Rough figures, taken from calculations and perturbed at random.

Applied to Zn on Ga's site next to a vacancy of O in β-Ga2O3 (C2/m), approximate r2SCAN meta-GGA gives the transition level above valence band (+1/-1) as about 2.1 eV.
For Ti migration by the interstitial mechanism in GaN (P63mc, wurtzite, charge +2, unpaired electrons: 2) (remark: If the spin changes on the way, to 0 unpaired electrons, the barrier in r2SCAN could be as low as 1.26 eV; If the spin changes on the way, to 0 unpaired electrons, the barrier in HSE06 could be as low as 1.52 eV), the migration barrier (within the (0 0 1) plane) at the approximate HSE06 hybrid DFT level of theory is 1.84 eV.
For the shift of the electron barrier of B_Si at the a-Ni$_{0.50}$Si$_{0.50}$/Si contact (plane 3, site 1, 4 Si neighbours, sample 1), approximate HSE06 + SOC yields 0.5 eV.
The electron barrier that approximate r2SCAN+rVV10 with HSE06 band edges assigns to a Nb(110) contact to MgNb$_{2}$O$_{6}$(100) (remark: this method failed a lab check: a barrier's change between two metals on one substrate) is about 0.6 eV.
Approximate HSE06 hybrid DFT predicts the binding energy (positive if they attract) (between neutral defects) for O on N's site next to S on N's site in wurtzite GaN (P63mc) to be about -0.48 eV.
Within the approximate r2SCAN+rVV10 with HSE06 band edges approximation, the hole barrier from the lower sheet into the upper for YOI on MoSe2 (remark: this method failed a lab check: barrier for holes) takes the value about 1.24 eV.
